formula & symmetry & system & theory & result \\
\hline
BiCu$_4$O$_3$ & P$\bar{1}$, no. 2 & (1$\bar{1}$0) surface plane & ML-r²SCAN+rVV10 & WF 4.6 eV \\
fcc Cu & - & Fe at infinite dilution & ML-DFT (r2SCAN) & solution energy relative to the elemental solute 0.7 eV \\